Values estimated by a neural network for materials that may not exist (not calculations)

Within ML-r²SCAN, a largely disordered AlCu/amorphous ZrO2 stack, with 7 O/nm² at the interface (remark: a learned potential made the glass) is found to have a W_sep (unrelaxed) of 3.98 J/m^2.
Within ML-r²SCAN+rVV10, lanthanum oxide(010) surface (Cmc21, no. 36) is found to have an ionization potential of 4.97 eV.
a GaSb/Al0.25Ga0.75As0.0625Sb0.9375 heterostructure, pseudomorphic on InP(001) was studied in ML-HSE06 with spin–orbit coupling (remark: this method failed a lab check), where its CBM of Al0.25Ga0.75As0.0625Sb0.9375 relative to GaSb equals 0.03 eV.
Within ML-r²SCAN+rVV10, NH4In4IBr4 (P-4, no. 81) is found to have an electron band mass of 0.35 m_0.
Within ML-r²SCAN+rVV10 with HSE06 band edges, W(110) on Si2N2O(010) (sinoite structure) is found to have an electron injection barrier of 3.89 eV.
amorphous Si0.35Se0.29S0.36 was studied in ML-r²SCAN with HSE06's shift (remark: a learned potential made the glass; this method failed a lab check), where its predicted E_Tauc equals 2.93 eV.
Within ML-r²SCAN+rVV10, tetragonal Ga2Te5(121)/orthorhombic TiSi(001) (remark: this method failed a lab check) is found to have a work of separation of 1.32 J/m^2.
amorphous Hf0.42Al0.4Mg0.18O1.62 was studied in ML-r²SCAN+rVV10 (remark: a learned potential made the glass), where its ρ equals 6.39 g/cm³.
Within ML-r²SCAN, La3S(11-22) surface (P6222, no. 180) is found to have a surface energy γ of 0.78 J/m^2.
CsK3Al4Te8 (R-3m, no. 166) was studied in ML-r²SCAN and r²SCAN+rVV10, where its εs equals 8.5.
Within ML-r²SCAN+rVV10, R-3m CdCl2(0001) on Pm-3m PbTiO3(100), fit 2 (remark: this method failed a lab check) is found to have a work of separation of 0.31 J/m^2.
amorphous Sr43C33Sc24 oxide was studied in an ML model of a learned potential, where its ρ equals 3.99 g/cm³.
Within ML-HSE06 on a learned potential's paths, Mg migration by the interstitial mechanism in KMg4P3 (C2) (charge: 3, path: the easiest) is found to have a migration barrier of 0.72 eV.
amorphous Mg86Ti14 oxide was studied in ML-r²SCAN (remark: a learned potential made the glass), where its per-atom formation energy equals -2.83 eV/atom.
cubic PbSe(100)/rhombohedral Sb2Te3(0001) was studied in ML-r²SCAN+rVV10 (remark: this method failed a lab check), where its work of separation equals 0.38 J/m^2.
The Nb_{Mo} defect in Sr2ZnMoO6 (I4/m, no. 87) (in the growth environment that most promotes this defect) was studied in ML-r²SCAN with HSE06 band edges (remark: further charges may be stable), where its E_form (EF at midgap) equals 1.12 eV.
amorphous Zr0.4Hf0.32Ti0.28O2 was studied in ML-r²SCAN+rVV10 (remark: a learned potential made the glass), where its tensile modulus equals 137 GPa.
Al4BiGa4 (C2, no. 5) was studied in ML-r²SCAN, where its predicted energy gap equals 0.00 eV.
Within ML-r²SCAN, CsBrOF4 (R3, no. 146) is found to have a high-frequency dielectric constant of 2.28.
Within ML-r²SCAN, the neutral Vac_{O} defect in Ca5ScTi4O15 (Cm, no. 8) (O-rich regime) is found to have a formation energy E_f of -0.17 eV.
Within ML-r²SCAN on a learned potential's paths, O vacancy diffusion in Gd3AlIn4O12 (P-1, no. 2) (ion charge: -2, path: the easiest) is found to have a migration barrier of 0.66 eV.
Within ML-r²SCAN+rVV10, rhombohedral ZnPdF6(01-12)/tetragonal HgCdTe2(001) [zincblende (100)] (remark: this method failed a lab check) is found to have a work of separation of 0.50 J/m^2.
Cu2GaAlO4(11-20) surface (P-3m1, no. 164) (from the bulk band edges) was studied in ML-r²SCAN, where its ionization potential equals 4.80 eV.
amorphous SiO2/HfO2 with a mixed-oxide dipole layer (75% Tc, 25% Ti) was studied in ML-r²SCAN (remark: a learned potential made the glass; this method failed a lab check; the HfO2 is largely crystalline), where its Vth shift equals -0.175 V.
Within ML-r²SCAN, CaRu2Pb2 (P21, no. 4) is found to have a resistivity ρ at 300 K of 104 micro-ohm cm.
Within ML-r²SCAN, V2CrGe2 (C2/m, no. 12) is found to have a predicted energy gap of 0.00 eV.
Within ML-r²SCAN, BiSbO4 (C2/c) is found to have an average lattice thermal conductivity κL at 300 K without isotope scattering (Boltzmann transport equation, r2SCAN) of 7.1 W/(m K).
amorphous Si0.56Se0.28S0.16 was studied in ML-r²SCAN (remark: a learned potential made the glass), where its low-frequency dielectric constant equals 8.4.
Within ML-GGA-PBEsol, Nd3Cu4Sn2Al2 (Immm, no. 71) is found to have a resistivity ρ at 300 K of 34.1 micro-ohm cm.
the ThTe2 bilayer was studied in ML-r²SCAN+rVV10 (remark: this method failed a lab check), where its work of separation equals 0.255 J/m^2.
Within ML-r²SCAN, Sr3Te3Pd8Au3 (P-62m) is found to have a G-modulus of 23.6 GPa.
Within ML-HSE06 with spin–orbit coupling, AlAs0.125P0.875/In0.5625Al0.1875Ga0.25P on AlAs0.875Sb0.125(001) (remark: this method failed a lab check) is found to have a CBM of In0.5625Al0.1875Ga0.25P relative to AlAs0.125P0.875 of 0.46 eV.